Machine-learning estimates for possibly hypothetical materials:

Q: What does ML-r2SCAN with hybrid band edges give for amorphous Hf₂P₂O₉ on a GaN substrate (remark: a learned potential made the glass; this method failed a lab check)?
A: The electron barrier from the semiconductor into the insulator is 3.41 eV.

Q: What does ML-r2SCAN with hybrid band edges give for amorphous Lu₀.₈Zr₀.₂O₁.₆ on a GaN substrate (remark: a learned potential made the glass; this method failed a lab check)?
A: The electron barrier from the semiconductor into the insulator is 1.47 eV.

Q: What does ML-r2SCAN with hybrid band edges give for amorphous Hf₀.₆Sc₀.₄O₁.₈ on a GaN substrate (remark: a learned potential made the glass; this method failed a lab check)?
A: The electron barrier from the semiconductor into the insulator is 1.82 eV.

Task: estimate the ML-r2SCAN with hybrid band edges result for amorphous Zr0.6Zn0.4O1.6 on monolayer WS2 (remark: a learned potential made the glass; this method failed a lab check).
Answer: electron barrier from the semiconductor into the insulator 1.63 eV